# Estimates from a network trained on simulations for known or invented materials

We ran ML-r²SCAN on Na3WO3N in C2 and found that its modulus of elasticity in shear is 24.4 GPa.

We ran ML-r²SCAN+rVV10 with HSE06 band edges on lithium substituting for zinc in Zn2TeSe in Cm, no. 8 (in the growth that favours it most) (remark: further charges may be stable) and found that its defect formation energy E^f for a mid-gap Fermi level is -0.08 eV.

We ran ML-r²SCAN, quasi-harmonic to first order on LuNbGa3Br3O7 in P-421m, no. 113 and found that its r²SCAN orientation-averaged coefficient of linear thermal expansion at room temperature is 8.4 10⁻⁶/K.

When Pr5Mo2O12 in P1, no. 1 is calculated with ML-r²SCAN+U (remark: without LO-TO splitting), the top zone-centre optical mode is 742 cm⁻¹.

When the (110) surface of Cs3InBi2 in Ibam is calculated with ML-r²SCAN+rVV10, the E_surf is 0.22 J m-2.

When Rb5Tc2P4O16 in P-1 (at 300 K) is calculated with ML-r²SCAN, the κ_lat without phonon-isotope scattering is 0.93 W/m·K.

When Rb2SnO3 in Pnma, no. 62 (at 300 K) is calculated with ML-r²SCAN, the κ_lat without phonon-isotope scattering is 1.18 W/m·K.

When nickel substituting for copper in LiCu5As2S8 in Pm, no. 6 (in the growth that favours it most) is calculated with ML-r²SCAN+rVV10 with HSE06 band edges (remark: further charges may be stable), the defect formation energy E^f for a mid-gap Fermi level is 0.67 eV.

When ScPS3 in Pnma (at 300 K) is calculated with ML-r²SCAN+rVV10, the κ_lat without phonon-isotope scattering is 5.6 W/m·K.

When the (11-20) surface of Zr4Sc2Ge2Ru in P-62m, no. 189 is calculated with ML-r²SCAN, the hydrogen adsorption energy calculated with the r²SCAN functional is -1.28 eV.

We ran ML-r²SCAN on La3Al3SnGe2O12 in C2, no. 5 and found that its static dielectric constant ε_0 is 18.9.

When the (001) surface of Sr2SiO4 in P-42m, no. 111 is calculated with ML-r²SCAN, the E_surf is 0.75 J m-2.

We ran ML-r²SCAN on the (0001) surface of CaIrGe in P-62m, no. 189 and found that its E_surf is 1.30 J m-2.

We ran ML-HSE06 on nitrogen substituting for oxygen in CuO in P63mc, no. 186 (remark: further charges may be stable) and found that its trap level E_t − E_v (+/0) is 0.26 eV.

When the (100) surface of Ge4Te2Mo2Pt3S2 in P4mm, no. 99 is calculated with ML-r²SCAN+rVV10, the E_surf is 1.00 J m-2.

When Y5Bi2Sb2 in P2/c, no. 13 is calculated with ML-r²SCAN+rVV10, the predicted band gap is 0.00 eV.

We ran ML-r²SCAN on a-Zn0.67La0.23Sn0.1O1.215 (remark: a learned potential made the glass) and found that its static relative permittivity is 16.6.

When Rb4Ti3Se8 in Pmc21, no. 26 is calculated with ML-r²SCAN, the predicted band gap is 1.08 eV.

When carbon substituting for oxygen in SmOF in R-3m, no. 166 (in the growth that favours it most) is calculated with ML-r²SCAN with HSE06 band edges (remark: further charges may be stable), the defect formation energy E^f for a mid-gap Fermi level is 3.82 eV.

We ran an ML model of the study of a defect (r²SCAN+rVV10, against HSE06's band edges) on hydrogen in an interstitial position in SbInS3 in Fm-3m, no. 225 (remark: further charges may be stable) and found that its formation energy of the defect with the Fermi level at mid-gap, under growth conditions that favour it is 0.79 eV.

When Eu2Mo7 in I4/mmm, no. 139 is calculated with ML-r²SCAN+rVV10, the predicted band gap is 0.00 eV.

When Mg3Mn5As2 in P4/mbm, no. 127 is calculated with ML-r²SCAN, the ω_p is 2.37 eV.

When Nb3Co3Ir2 in Pmmm is calculated with ML-r²SCAN, the enthalpy of formation is -0.26 eV per atom.

When MgAl2SiN4 in Pc, no. 7 (at 300 K) is calculated with ML-r²SCAN, the κ_lat without phonon-isotope scattering is 102 W/m·K.